Surrogate-model predictions

At the ML-predicted DFT-HSE06 level, Lu on Hf's site next to Sc on Hf's site in HfO2 (space group Pca21) (remark: shallow levels aren't counted) shows a (0/2-) level relative to the valence band maximum of 1.13 eV. At the surrogate DFT-HSE06 level, the In-S pair (In_B–S_N) in hexagonal BN (remark: shallow levels aren't counted) shows a (+/0) level relative to the valence band maximum of 3.48 eV. At the ML-DFT-HSE06 level, the Be-Sc pair (Be_Hf–Sc_Hf) in monoclinic ordered Hf₀.₅Zr₀.₅O₂ (space group Pc) (an ordered alloy) (remark: shallow levels aren't counted) shows a (+/0) level relative to the valence band maximum of 0.85 eV. At the estimated DFT-HSE06 level, the K-Sc pair (K_Al–Sc_Al) in θ-Al₂O₃ (remark: shallow levels aren't counted) shows a (-/2-) level relative to the valence band maximum of 1.99 eV. At the ML-DFT-HSE06 level, the C-vacancy pair (C_Al–V_Al) in w-AlN (remark: shallow levels aren't counted) shows a (2-/4-) level relative to the valence band maximum of 5.54 eV. According to ML-DFT-HSE06, Br on O's site next to Ge on Zn's site in wurtzite ZnO (space group P63mc) (remark: shallow levels aren't counted) has a (3+/+) level relative to the valence band maximum of 1.73 eV. At the ML-predicted DFT-HSE06 level, the Ba-Mo pair (Ba_W–Mo_W) in 2H-WSe₂ (remark: shallow levels aren't counted) shows a (+/0) level relative to the valence band maximum of 0.15 eV. At the ML-DFT-HSE06 level, the Br-F pair (Br_O–F_O) in tetragonal ZrSiO₄ (space group I4₁/amd) (remark: shallow levels aren't counted) shows a (2+/0) level relative to the valence band maximum of 4.76 eV. At the ML-DFT-HSE06 level, the F-vacancy pair (F_P–V_P) in cubic InP (space group F-43m) (remark: shallow levels aren't counted) shows a (2+/+) level relative to the valence band maximum of 0.49 eV. According to ML-DFT-HSE06, W on Y's site next to a vacancy of Y in cubic Y2O3 (space group Ia-3) (remark: shallow levels aren't counted) has a (0/-) level relative to the valence band maximum of 3.25 eV. At the ML-predicted DFT-HSE06 level, the vacancy-Fe pair (V_Ga–Feᵢ) in cubic GaAs (remark: shallow levels aren't counted) shows a (0/-) level relative to the valence band maximum of 0.18 eV. According to estimated DFT-HSE06, the Be-Sb pair (Be_C–Sb_C) in cubic diamond (C) (remark: shallow levels aren't counted) has a (0/-) level relative to the valence band maximum of 2.79 eV.